compound & symmetry & case & method & remark & result \\
\hline
P63/mmc Ti(0001) on Fm-3m Rb2TeCl6(110) & - & - & ML-r²SCAN+rVV10 with HSE06 band edges & this method failed a lab check & electron barrier 0.72 eV \\
Zr3Ir on 3C-SiC(001) & - & - & ML-r²SCAN with HSE06 band edges & this method failed a lab check & electron barrier 0.34 eV \\
orthorhombic Ba6 Cu11 F34 & Ima2, No. 46 & - & ML-HSE06 & - & predicted band gap 4.34 eV \\
monoclinic ordered TiSe2.5Te0.5 & P21/c, No. 14 & Ti–Te antisite pair, charge: 0 & ML-r²SCAN+U & - & energy to exchange two nearby atoms 2.24 eV \\